formula; space group; method; remark; result
a-Al2O3 covered by ZrTc; -; ML-DFT-r2SCAN; a learned potential made the glass; work of adhesion Wad for rigid separation 3.12 J/m²
glassy (HfO2)0.55(SiO2)0.24(ZrO2)0.21; -; ML-r2SCAN+rVV10; a learned potential made the glass; modulus of elasticity in tension 122 GPa
Ba3La2SmAs12; Pm; ML-r2SCAN+rVV10; -; bulk modulus B0 53 GPa
Ca3Te2S; No. 15; ML-r2SCAN+rVV10; -; effective mass of electrons 0.44 m0